Properties predicted by machine learning (not simulated directly):

ML-r2SCAN+rVV10 and r2SCAN predicts that As12SeSBr2Cl2 (space group P312) has an effective longitudinal optical phonon frequency of 18.7 meV.
ML-r²SCAN gives Na2Dy2Mg2SeS5 (space group P21/m) an effective longitudinal optical phonon frequency of 35.2 meV.
ML-r²SCAN gives NaYS2 (sodium yttrium sulfide) (space group R-3m) an effective longitudinal optical phonon frequency of 40.0 meV.
ML-r²SCAN predicts that SrB2O4 (space group R-3c) has an effective longitudinal optical phonon frequency of 53.6 meV.
ML-r²SCAN predicts that Si8C7ONH (space group R3m) has an effective longitudinal optical phonon frequency of 110.1 meV.
ML-r2SCAN+rVV10 and r2SCAN gives Na2P2S6 (space group Immm) an effective longitudinal optical phonon frequency of 28.4 meV.
ML-r²SCAN gives Cu2SnGeS4 (space group Pmn21) an effective longitudinal optical phonon frequency of 27.8 meV.
ML-r²SCAN gives Mg3As2O8 (space group Cmce) an effective longitudinal optical phonon frequency of 74.7 meV.
ML-r²SCAN predicts that BaLa2O4 (space group R-3c) has an effective longitudinal optical phonon frequency of 57.5 meV.
ML-r²SCAN predicts that MgZnSe2 (magnesium zinc selenide) (space group Pmc21) has an effective longitudinal optical phonon frequency of 34.8 meV.
ML-r2SCAN+rVV10 and r2SCAN predicts that GeTe2Se3S3 (space group R3) has an effective longitudinal optical phonon frequency of 22.1 meV.
ML-r²SCAN gives MgAu2F8 (magnesium gold fluoride) (space group P21/c) an effective longitudinal optical phonon frequency of 49.2 meV.
ML-r²SCAN gives SrHo2Zr2O8 (strontium holmium zirconium oxide) (space group P-3c1) an effective longitudinal optical phonon frequency of 66.0 meV.
ML-r²SCAN gives Y2(GeN2)3 (space group R-3c) an effective longitudinal optical phonon frequency of 60.5 meV.
ML-r²SCAN gives Y4Th2Se5S5 (space group P21/c) an effective longitudinal optical phonon frequency of 31.0 meV.
ML-r²SCAN predicts that Ba3P4O13 (space group C2/c) has an effective longitudinal optical phonon frequency of 39.2 meV.
ML-r2SCAN+rVV10 and r2SCAN gives Al2Sb14MoO27 (space group I4/mcm) an effective longitudinal optical phonon frequency of 47.7 meV.
ML-r²SCAN predicts that AgAuO2 (silver gold oxide) (space group Cmcm) has an effective longitudinal optical phonon frequency of 33.1 meV.
ML-r²SCAN gives CaPtF4 (calcium platinum fluoride) (space group I4/mcm) an effective longitudinal optical phonon frequency of 48.2 meV.
ML-r²SCAN predicts that ScInCu2TeSeO2 (space group P21) has an effective longitudinal optical phonon frequency of 30.9 meV.
ML-r²SCAN predicts that CaYC4F13 (space group Pm) has an effective longitudinal optical phonon frequency of 47.0 meV.
ML-r2SCAN+rVV10 and r2SCAN predicts that LiSrP (lithium strontium phosphide) (space group Pm) has an effective longitudinal optical phonon frequency of 34.7 meV.
ML-r2SCAN+rVV10 and r2SCAN predicts that AgAlP2Te6 (space group P-31c) has an effective longitudinal optical phonon frequency of 18.8 meV.
ML-r²SCAN predicts that La2Pt2O7 (space group Fd-3m) has an effective longitudinal optical phonon frequency of 42.2 meV.
ML-r²SCAN gives HfF4 (hafnium fluoride) (space group C2/c) an effective longitudinal optical phonon frequency of 60.3 meV.
ML-r²SCAN gives MgTi4O9 (magnesium titanium oxide) (space group P4/n) an effective longitudinal optical phonon frequency of 79.3 meV.
ML-r²SCAN gives LiBiF4 (lithium bismuth fluoride) (space group P3121) an effective longitudinal optical phonon frequency of 48.2 meV.
ML-r²SCAN predicts that Na3Cd2RuO6 (sodium cadmium ruthenium oxide) (space group C2/m) has an effective longitudinal optical phonon frequency of 55.1 meV.
ML-r2SCAN+rVV10 and r2SCAN predicts that MoO3 (molybdenum oxide) (space group Pbcn) has an effective longitudinal optical phonon frequency of 76.9 meV.
ML-r²SCAN predicts that FrCaH3 (francium calcium hydride) (space group Pm-3m) has an effective longitudinal optical phonon frequency of 93.2 meV.
ML-r²SCAN predicts that Sc3YO6 (space group P1) has an effective longitudinal optical phonon frequency of 79.5 meV.
ML-r²SCAN gives Pb4Zr3TiO12 (lead zirconium titanium oxide) (space group Pm) an effective longitudinal optical phonon frequency of 58.1 meV.